Surrogate-model predictions

compound & functional & remark & W$_{sep}$ [J/m^2] \\
\hline
SrCN$_{2}$(11$\bar{2}$0)/AgTcO$_{4}$(112) interface & ML-estimated r2SCAN+rVV10 & - & 0.92 \\
Y(0001) coating on rock salt-type ZrC(001) & ML-estimated r2SCAN+rVV10 & this method has passed no lab check, and failed one on pairs that react & 2.59 \\
NbP(001)/MoO$_{3}$(100) interface & ML-estimated r2SCAN+rVV10 & this method failed a lab check: work of separation & 2.55 \\
Immm Nb3B4(001) on I4/mmm CaO2(001) & ML-estimated r2SCAN+rVV10 & this method failed a lab check: work of separation & 6.65 \\
TaSi$_{2}$(10$\bar{1}$0)/NbGa$_{3}$(101) interface & ML-estimated r2SCAN+rVV10 & - & 3.19 \\
Ti$_{2}$O(0001)/SmSI(0001) interface & ML-estimated r2SCAN+rVV10 & this method failed a lab check: work of separation & 1.25 \\
P213 RhSi(111) on P-6m2 GaSe(0001) & ML-estimated r2SCAN+rVV10 & this method failed a lab check: work of separation & 1.28 \\
Rh$_{2}$P(111)/Rb$_{2}$Se$_{3}$(110) interface & ML-estimated r2SCAN+rVV10 & this method failed a lab check: work of separation & 0.82 \\
P4/nmm TaMoN(001) on I41/a BaWO4(001) & ML-estimated r2SCAN+rVV10 & this method failed a lab check: work of separation & 1.05 \\
Pnma Cr3C2(001) on P4/nmm SnO(001) & ML-estimated r2SCAN+rVV10 & this method failed a lab check: work of separation & 1.53 \\
Na(110) coating on MnP-type NiGe(210) & ML-estimated r2SCAN+rVV10 & this method has passed no lab check, and failed one on pairs that react & 1.45 \\
NbIr$_{3}$(110)/ilmenite-type CaSnO$_{3}$(10$\bar{1}$4) interface & ML-estimated r2SCAN+rVV10 & this method failed a lab check: work of separation & 2.42 \\
Li(110)/LiPb(01$\bar{1}$2) interface & ML-estimated r2SCAN+rVV10 & - & 1.27 \\
R-3m LiPb(11-20) on P63/mmc Be(0001) & ML-estimated r2SCAN+rVV10 & - & 1.39 \\
Co$_{2}$B(101)/Rh(100) interface & ML-estimated r2SCAN+rVV10 & - & 4.8 \\
LaSe(100)/BeO(10$\bar{1}$0) interface & ML-estimated r2SCAN+rVV10 & this method failed a lab check: work of separation & 1.23 \\
HgCdTe$_{2}$(100) [zincblende (110)]/KBr(110) interface & ML-estimated r2SCAN+rVV10 & - & 0.45 \\
C2/m Ni3Sn4(001) on R-3m Ba3Nb2O8(01-12) & ML-estimated r2SCAN+rVV10 & this method failed a lab check: work of separation & 0.65 \\
Ca(111) coating on SiO$_{2}$(110) (rutile type) & ML-estimated r2SCAN+rVV10 & this method failed a lab check: a work of adhesion's change between two substrates & 1.64 \\
Cr$_{5}$B$_{3}$(112)/As(0001) interface & ML-estimated r2SCAN+rVV10 & - & 2.66 \\
Ni$_{2}$In$_{3}$(10$\bar{1}$0)/PbS(100) interface & ML-estimated r2SCAN+rVV10 & this method failed a lab check: work of separation & 1.11 \\
HfMo$_{2}$(100)/Ir(110) interface & ML-estimated r2SCAN+rVV10 & - & 6.48 \\
InGaAs$_{2}$(112) [zincblende (110)]/Cu$_{2}$CdSnS$_{4}$(001) interface & ML-estimated r2SCAN+rVV10 & - & 0.42 \\
α-W(111)/RbLuS$_{2}$(10$\bar{1}$1) interface & ML-estimated r2SCAN+rVV10 & this method failed a lab check: work of separation & 0.98 \\